Machine-learning estimates, not calculations

{"formula": "alpha-SnO", "sg": "P4/nmm", "case": "complex of sodium on the tin site and a strontium atom occupying a tin site", "xc": "ML-estimated HSE06", "remark": "shallow levels aren't counted", "transition level for 0/-1 relative to the VBM [eV]": 0.16}
{"formula": "anatase TiO2", "sg": "I41/amd", "case": "C_O-Cl_i complex", "xc": "estimated HSE06", "remark": "shallow levels aren't counted", "transition level above valence band (-2/-3) [eV]": 3.56}
{"formula": "BAs", "sg": "F-43m", "case": "Cr interstitial [+1], zinc-blende", "xc": "surrogate r2SCAN", "rate-limiting migration barrier [eV]": 1.89}
{"formula": "SiC", "case": "Sn atom at an interstitial site [+4], 4H", "xc": "ML-estimated HSE06", "hopping barrier for long-range diffusion [eV]": 3.67}
{"formula": "α-quartz SiO2", "case": "interstitial Cu next to interstitial H", "xc": "ML-predicted HSE06", "energy lowering upon pairing, Cu_i(-1) + H_i(-1) → Cu_i–H_i(-2) [eV]": -0.35}
{"formula": "bulk 2H-MoS2", "case": "Ca_Mo-Mn_i pair", "xc": "ML-estimated HSE06", "remark": "shallow levels aren't counted", "E(+1/0) − E_VBM [eV]": 0.14}
{"formula": "monoclinic HfO2", "case": "In substituting for Hf paired with K on the Hf site", "xc": "ML-HSE06", "binding energy (positive if they attract) (Fermi level at mid-gap) [eV]": -0.39}
{"formula": "germanium", "case": "Br_Ge–V_Ge complex [-2]", "xc": "ML-predicted r2SCAN", "migration enthalpy [eV]": 1.21}
{"formula": "crystalline InGaZnO4, with Ga and Zn ordered in rows", "case": "Ag_Ga-W_Ga complex", "xc": "surrogate HSE06", "remark": "shallow levels aren't counted", "transition level above valence band (+2/+1) [eV]": 0.54}
{"formula": "AlAs", "sg": "F-43m", "case": "interstitially diffusing Br, q = +1, zinc-blende", "xc": "estimated HSE06", "activation energy for migration [eV]": 1.42}
{"formula": "monoclinic ZrO2", "case": "C_O-Sn_Zr pair", "xc": "estimated HSE06", "pair binding energy (C_O(-2) + Sn_Zr(0) → C_O–Sn_Zr(-2)) [eV]": 0.89}
{"formula": "wurtzite GaN", "sg": "P63mc", "case": "Be_i defect paired with Cu at an interstitial site at nearest-neighbour distance", "xc": "surrogate HSE06", "remark": "shallow levels aren't counted", "thermodynamic +3/+1 level above the valence band [eV]": 1.9}
{"formula": "zircon-type HfSiO4", "case": "Si substituting for Hf beside C in place of one Hf atom", "xc": "ML-predicted HSE06", "binding energy (positive if they attract) (C_Hf(+1) + Si_Hf(+1) → C_Hf–Si_Hf(+2)) [eV]": 1.17}
{"formula": "hexagonal La2O3", "sg": "P-3m1", "case": "Y atom occupying a La site beside Ti at a La site", "xc": "ML-estimated HSE06", "remark": "shallow levels aren't counted", "transition level above valence band (0/-1) [eV]": 4.43}
{"formula": "cubic CeO2", "case": "H_i defect as a nearest neighbour of As substituting for O", "xc": "ML-estimated HSE06", "binding energy for all-neutral constituents [eV]": 2.18}
{"formula": "Cu2O", "sg": "Pn-3m", "case": "Si on Cu's site next to a vacancy of O", "xc": "ML-HSE06", "energy gain upon Si_Cu(-1) + v_O(0) → Si_Cu–v_O(-1) [eV]": 0.13}
{"formula": "cubic BN", "case": "I in place of one N atom paired with a C interstitial", "xc": "ML-predicted HSE06", "remark": "shallow levels aren't counted", "CBM-referenced depth of ε(+2/+1) [eV]": 3.58}
{"formula": "β-Ga2O3", "case": "complex of Se at an O site and Ti in place of one Ga atom", "xc": "ML-predicted HSE06", "binding energy of the pair in charge state +1 [eV]": -0.17}
{"formula": "HfZrO4", "sg": "Pc", "case": "Ba_Zr-Ge_Zr complex, an ordered alloy", "xc": "surrogate HSE06", "reaction energy gain for Ba_Zr(-2) + Ge_Zr(-1) → Ba_Zr–Ge_Zr(-3) [eV]": 0.11}
{"formula": "sinoite (Si2N2O)", "case": "As on N's site next to F on O's site", "xc": "ML-estimated HSE06", "pair binding energy (As_N(0) + F_O(+1) → As_N–F_O(+1)) [eV]": 0.39}
{"formula": "wurtzite AlN", "sg": "P63mc", "case": "Ag_Al substitution next to substitutional In on the Al sublattice", "xc": "estimated HSE06", "energy lowering upon pairing, Ag_Al(+1) + In_Al(0) → Ag_Al–In_Al(+1) [eV]": 0}
{"formula": "2H-WS2", "sg": "P63/mmc", "case": "In on the W site paired with Ta on the W site", "xc": "surrogate HSE06", "binding energy with the Fermi level at mid-gap [eV]": -0.83}
{"formula": "ZnS", "sg": "F-43m", "case": "Ta_i(+4), zinc-blende", "xc": "ML-r2SCAN", "energy barrier for diffusion (excluding formation) [eV]": 1.68}
{"formula": "fluorite CaF2", "case": "nearest-neighbor pair of a Cl_i interstitial and a niobium atom occupying a calcium site", "xc": "ML-HSE06", "binding energy, neutral complex from neutral partners [eV]": 3.97}